Output of a DFT surrogate for possibly hypothetical materials:

Q: What does ML-r2SCAN+rVV10 give for Ta0.32La0.29Hf0.22Lu0.17O1.93 glass (remark: a learned potential made the glass)?
A: The mass density is 8.02 g/cm³.

Q: What does ML-r²SCAN give for glassy Cr6Nb9Ni65W20 (remark: a learned potential made the glass)?
A: The mass density is 11.60 g/cm³.

Task: estimate the ML-r2SCAN+rVV10 result for P0.78W0.22O2.61 glass (remark: a learned potential made the glass).
Answer: mass density 3.49 g/cm³

Task: estimate the ML-r2SCAN+rVV10 result for amorphous Si46Te27S27 (remark: a learned potential made the glass).
Answer: mass density 3.14 g/cm³